Surrogate-model predictions

Crystal; Space group; System; Functional; Remark; Result
HfO2; Pca21; Ta substituting for Hf next to a Li atom at an interstitial site; ML-predicted HSE06; shallow levels aren't counted; +1/0 level below the conduction band minimum 1.24 eV
4H-SiC; -; complex of B in place of one Si atom and a F_i interstitial; ML-estimated HSE06; -; binding energy (positive if they attract) (between neutral defects) 3.51 eV
corundum (Al2O3); -; Sn substituting for Al next to a vacancy on the O site; ML-HSE06; shallow levels aren't counted; transition level for +3/+1 relative to the VBM 2.32 eV